Surrogate-model predictions

Formula; Symmetry; Case; Theory; Remark; Result
m-HfO2; -; (La_Hf + Ba_Hf) complex; surrogate HSE06; shallow levels aren't counted; (-1/-3) CTL above the VBM 1.86 eV
α-Al2O3; -; (Fe_i + C_Al) complex; surrogate HSE06; shallow levels aren't counted; (0/-1) CTL above the VBM 5.08 eV
4H-SiC; -; (K_i + Se_Si) complex; ML-estimated HSE06; shallow levels aren't counted; (+2/+1) CTL above the VBM 1.47 eV
wurtzite GaN; P63mc; (C_Ga + As_Ga) complex; ML-HSE06; shallow levels aren't counted; (+3/+1) CTL above the VBM 1.79 eV